{"formula": "interface of In₀.₉₃₇₅Ga₀.₀₆₂₅As₀.₇₅P₀.₂₅ with Al₀.₇₅Ga₀.₂₅As₀.₂₅Sb₀.₇₅ (substrate: InAs(001))", "xc": "ML-HSE06+SOC", "remark": "this method failed a lab check", "barrier height for electrons going from In₀.₉₃₇₅Ga₀.₀₆₂₅As₀.₇₅P₀.₂₅ to Al₀.₇₅Ga₀.₂₅As₀.₂₅Sb₀.₇₅ [eV]": 1.18}
{"formula": "interface of AlGaP (Al fraction 0.6875) with In₀.₁₈₇₅Al₀.₆₈₇₅Ga₀.₁₂₅As₀.₅₆₂₅Sb₀.₄₃₇₅ (substrate: GaAs(001))", "xc": "ML-HSE06+SOC", "remark": "this method failed a lab check", "barrier height for electrons going from Al₀.₆₈₇₅Ga₀.₃₁₂₅P to In₀.₁₈₇₅Al₀.₆₈₇₅Ga₀.₁₂₅As₀.₅₆₂₅Sb₀.₄₃₇₅ [eV]": 0.30}
{"formula": "CsRb₃Cl₈F₄", "sg": "No. 123", "xc": "ML-r²SCAN+rVV10", "remark": "without LO-TO splitting", "highest-frequency Γ mode without LO–TO splitting [cm⁻¹]": 468}
{"formula": "CeTh₃P₂₀", "sg": "No. 137", "xc": "ML-HSEsol", "remark": "without LO-TO splitting", "highest-frequency Γ mode without LO–TO splitting [cm⁻¹]": 508}
{"formula": "amorphous Ge86Hf14 oxide", "xc": "ML-r²SCAN with HSE06's shift", "remark": "a learned potential made the glass; this method failed a lab check", "predicted Tauc bandgap E_g [eV]": 4.90}
{"formula": "Na₂In₂TeS₂O", "sg": "No. 1", "xc": "ML-hybrid DFT (HSE06)", "predicted bandgap energy [eV]": 2.38}
{"formula": "Pr6Fe13Sb", "sg": "I4/mcm", "case": "(110) surface", "xc": "ML-DFT-PBEsol", "work function φ [eV]": 3.07}
{"formula": "ordered Cd₀.₂₅Zn₀.₇₅O (210)", "sg": "No. 215", "xc": "ML-r²SCAN+rVV10", "surface formation energy [J/m^2]": 1.47}
{"formula": "Ca5Ru2O12", "sg": "C2/m", "case": "neutral O vacancy, O-rich", "xc": "ML-DFT (r2SCAN)", "defect formation energy [eV]": 0.65}
{"formula": "CaHgH₂O₂F₂", "sg": "No. 31", "xc": "ML-DFT (r2SCAN)", "effective mass of electrons [m₀]": 0.53}
{"formula": "La₆Au₂NS (100)", "sg": "No. 14", "xc": "ML-DFT (r2SCAN)", "work function φ [eV]": 2.53}
{"formula": "amorphous Co91Bi9 oxide", "xc": "ML-DFT (r2SCAN)", "remark": "a learned potential made the glass", "static k value": 15.2}
{"formula": "amorphous Zr-Bi-Si (7 at.% Bi and 6 at.% Si, balance Zr)", "xc": "ML-r²SCAN with HSE06's shift", "remark": "a learned potential made the glass; this method failed a lab check", "predicted Tauc bandgap E_g [eV]": 2.56}
{"formula": "CsInAl2Cl8", "sg": "R-3", "xc": "ML-hybrid DFT (HSE06)", "predicted bandgap energy [eV]": 5.25}
{"formula": "Ca₅Y₃ZnCo₆Ni₇", "sg": "No. 10", "xc": "ML-DFT-PBEsol", "bulk modulus K [GPa]": 84}
{"formula": "MgGa2GeN4", "sg": "I-42m", "case": "Al on Mg's site", "xc": "ML-r²SCAN with HSE06 band edges", "remark": "further charges may be stable", "(+/0) donor level above the valence band [eV]": 3.45}
{"formula": "Ca₃Au deposited on Si(110)", "xc": "ML-r²SCAN with HSE06 band edges", "remark": "this method failed a lab check", "n-type Schottky barrier height [eV]": 0.49}
{"formula": "amorphous Co54Fe31B15", "xc": "ML-DFT (r2SCAN)", "remark": "a learned potential made the glass", "material density [g/cc]": 8.09}
{"formula": "K₃Mn₂Rh₂Br₁₆", "sg": "No. 166", "xc": "ML-r²SCAN+U+rVV10", "predicted bandgap energy [eV]": 0.00}
{"formula": "AgVO₄", "sg": "No. 65", "xc": "ML-r²SCAN+U and HSE06", "low-frequency dielectric constant": 38.4}
{"formula": "SrPtV₂O₈", "sg": "No. 164", "xc": "ML-hybrid DFT (HSE06)", "predicted bandgap energy [eV]": 3.45}
{"formula": "Sr2AgAl7", "sg": "P1", "xc": "ML-DFT (r2SCAN)", "bulk modulus K [GPa]": 59}
{"formula": "Ca₃SnTe₄ (3̄12)", "sg": "No. 1", "xc": "ML-DFT (r2SCAN)", "valence band maximum below the vacuum level [eV]": 4.63}
{"formula": "Cu₂MgGeO₄", "sg": "No. 13", "case": "Znᵢ", "xc": "an ML model of the study of a defect (r²SCAN, against HSE06's band edges)", "remark": "further charges may be stable", "energy of formation of the defect with the Fermi energy at the gap centre, in the growth limit that favours it [eV]": 4.33}
{"formula": "In0.25Al0.75As/MgSe0.875Te0.125 on InP(110)", "xc": "ML-HSE06+SOC", "remark": "this method failed a lab check", "barrier height for holes going from In₀.₂₅Al₀.₇₅As to MgSe₀.₈₇₅Te₀.₁₂₅ [eV]": 1.22}
{"formula": "Hf₉Ga₂C₆", "sg": "No. 162", "xc": "ML-DFT (r2SCAN)", "formation energy per atom [eV per atom]": -0.89}
{"formula": "FeCoSi (101̄2)", "sg": "No. 164", "xc": "ML-DFT (r2SCAN)", "surface formation energy [J/m^2]": 2.05}
{"formula": "film of Cu(001) on TiAl-terminated Ti₃AlC(001) (antiperovskite structure)", "xc": "ML-r²SCAN+rVV10", "remark": "this method failed a lab check", "interface separation energy [J/m^2]": 3.21}
{"formula": "film of tetragonal ZnF₂(110) on trigonal Pr₂O₂S(011̄1)", "xc": "ML-r²SCAN+rVV10 with HSE06 band edges", "remark": "4f levels left out", "barrier height for holes going from ZnF₂ to Pr₂O₂S [eV]": -3.33}
{"formula": "Cs₃LiSi₃B₉", "sg": "No. 166", "xc": "ML-DFT (r2SCAN)", "bulk modulus K [GPa]": 48.1}
{"formula": "SrPd2Si2", "sg": "I4/mmm", "case": "neutral Pd vacancy, Pd-rich", "xc": "ML-DFT (r2SCAN)", "defect formation energy [eV]": 1.91}
{"formula": "spinel Li₂MgTi₃O₈", "case": "V_Mg (q = 0), under magnesium-rich conditions", "xc": "ML-DFT (r2SCAN)", "defect formation energy [eV]": 9.56}